Machine-learning estimates, not calculations

When a N–vacancy defect pair (NO–VHf) in monoclinic HfO2 [P21/c] is calculated with ML-DFT-HSE06 (remark: shallow levels aren't counted), the transition level above valence band (-2/-3) is 3.12 eV.
When Li on Ga's site next to Sr on Ga's site in wurtzite GaN [P63mc] is calculated with estimated DFT-HSE06 (remark: shallow levels aren't counted), the transition level above valence band (-2/-3) is 2.2 eV.
When Na on Mo's site next to interstitial Li in 2H-MoS2 [P63/mmc] is calculated with surrogate DFT-HSE06 (remark: shallow levels aren't counted), the transition level above valence band (-1/-2) is 0.54 eV.
When Cl in an interstitial position paired with vanadium in an interstitial position in diamond cubic Si [Fd-3m] is calculated with ML-predicted DFT-HSE06 (remark: shallow levels aren't counted), the transition level above valence band (+2/+1) is 0.43 eV.
When a C–Fe defect pair (CO–FeGa) in β-Ga2O3 [C2/m] is calculated with surrogate DFT-HSE06 (remark: shallow levels aren't counted), the transition level above valence band (+4/+3) is 1.66 eV.
When a Se–Co defect pair (Se_O–Co_i) in θ-Al2O3 [C2/m] is calculated with surrogate DFT-HSE06 (remark: shallow levels aren't counted), the transition level above valence band (+4/+3) is 0.12 eV.
We ran ML-DFT-HSE06 on the Zn–vacancy pair (ZnGe–VGe) in diamond-cubic Ge (remark: shallow levels aren't counted) and found that its transition level above valence band (-1/-2) is 0.29 eV.
We ran surrogate DFT-HSE06 on a Ga–Mn defect pair (Ga_Zn–Mn_i) in zinc-blende ZnTe (remark: shallow levels aren't counted) and found that its transition level above valence band (+1/0) is 1.73 eV.
When a Sb–Sn defect pair (SbAl–SnAl) in wurtzite AlN is calculated with surrogate DFT-HSE06 (remark: shallow levels aren't counted), the transition level above valence band (-1/-2) is 5.55 eV.
When an As–P defect pair (AsO–PN) in sinoite (Si2N2O) is calculated with estimated DFT-HSE06 (remark: shallow levels aren't counted), the transition level above valence band (+2/+1) is 0.95 eV.
We ran ML-predicted DFT-HSE06 on Nb on Mg's site next to interstitial N in MgO [Fm-3m] (remark: shallow levels aren't counted) and found that its transition level above valence band (+2/+1) is 2.86 eV.
We ran ML-predicted DFT-HSE06 on Hf on Y's site next to Sn on Y's site in cubic Y2O3 [Ia-3] (remark: shallow levels aren't counted) and found that its transition level above valence band (+2/0) is 3.7 eV.
We ran ML-DFT-HSE06 on an As–B defect pair (AsSi–BSi) in alpha-quartz SiO2 [P3221] (remark: shallow levels aren't counted) and found that its transition level above valence band (+1/0) is 0.73 eV.
When Ti on Hf's site next to interstitial Cr in HfZrO4 [Pc] (an ordered alloy) is calculated with ML-estimated DFT-HSE06 (remark: shallow levels aren't counted), the transition level above valence band (0/-1) is 4.11 eV.
When a Br–vacancy defect pair (BrO–VBe) in α-BeO is calculated with estimated DFT-HSE06 (remark: shallow levels aren't counted), the transition level above valence band (+3/+2) is 0.44 eV.
When a Be–O defect pair (Be_i–O_i) in alpha-CaF2 is calculated with ML-estimated DFT-HSE06 (remark: shallow levels aren't counted), the transition level above valence band (+2/+1) is 2.8 eV.
We ran ML-estimated DFT-HSE06 on interstitial Be next to interstitial K in InGaZnO4 [P2/m] (an ordered alloy) (remark: shallow levels aren't counted) and found that its transition level above valence band (+3/+1) is 2.94 eV.
When a Cu–S defect pair (CuIn–SO) in cubic In2O3 is calculated with estimated DFT-HSE06 (remark: shallow levels aren't counted), the transition level above valence band (+4/+2) is 1.17 eV.
We ran ML-DFT-HSE06 on Li on In's site next to a vacancy of Ga in CuAu-I ordered InGaAs2 [P-4m2] (an ordered alloy) (remark: shallow levels aren't counted) and found that its transition level above valence band (0/-1) is 0.09 eV.
When a Hf–Mn defect pair (Hf_Zr–Mn_i) in m-ZrO2 is calculated with surrogate DFT-HSE06 (remark: shallow levels aren't counted), the transition level above valence band (0/-1) is 4.54 eV.
We ran ML-estimated DFT-HSE06 on a vacancy of N next to interstitial vanadium (V, which isn't a vacancy) in BN [F-43m] (remark: shallow levels aren't counted) and found that its transition level above valence band (-1/-2) is 5.59 eV.
We ran surrogate DFT-HSE06 on Ge on C's site next to Sr on C's site in C [Fd-3m] (remark: shallow levels aren't counted) and found that its transition level above valence band (-1/-2) is 4.67 eV.
We ran ML-predicted DFT-HSE06 on interstitial H next to interstitial Ni in rutile SnO2 [P42/mnm] (remark: shallow levels aren't counted) and found that its transition level above valence band (+2/+1) is 1.98 eV.
When As on B's site next to Zn on B's site in cubic BAs [F-43m] is calculated with estimated DFT-HSE06 (remark: shallow levels aren't counted), the transition level above valence band (0/-1) is 1.66 eV.
When a Be–vacancy defect pair (BeCd–VCd) in zinc-blende CdTe [F-43m] is calculated with estimated DFT-HSE06 (remark: shallow levels aren't counted), the transition level above valence band (0/-2) is 0.61 eV.
We ran surrogate DFT-HSE06 on Be on Si's site next to Zn on Si's site in 4H-SiC [P63mc] (remark: shallow levels aren't counted) and found that its transition level above valence band (0/-1) is 0.44 eV.
We ran ML-estimated DFT-HSE06 on an Ag–Mg defect pair (AgSi–MgSi) in beta-Si3N4 (remark: shallow levels aren't counted) and found that its transition level above valence band (0/-1) is 0.96 eV.
We ran ML-predicted DFT-HSE06 on a Lu–N defect pair (LuSc–NO) in cubic Sc2O3 [Ia-3] (remark: shallow levels aren't counted) and found that its transition level above valence band (0/-1) is 2.17 eV.
We ran ML-DFT-HSE06 on a Ga–Mn defect pair (GaAs–MnGa) in cubic GaAs (remark: shallow levels aren't counted) and found that its transition level above valence band (-1/-2) is 0.94 eV.
We ran ML-predicted DFT-HSE06 on a vacancy–Cr defect pair (V_Ti–Cr_i) in rutile TiO2 [P42/mnm] (remark: shallow levels aren't counted) and found that its transition level above valence band (+3/+2) is 0.65 eV.